At the ML-r2SCAN level, Sn₂CdBeP₄ in #82 shows an estimated VBM–CBM gap of 1.18 eV.
According to ML-r2SCAN, SnHf₆P in #93 has an estimated VBM–CBM gap of 0.00 eV.
At the ML-r2SCAN+rVV10 level, Sr₆Si₃Ge₄Te₂Pd in #1 shows an estimated VBM–CBM gap of 0.35 eV.
According to ML-r2SCAN, RuSr₃KO₆ in #167 has an estimated VBM–CBM gap of 1.63 eV.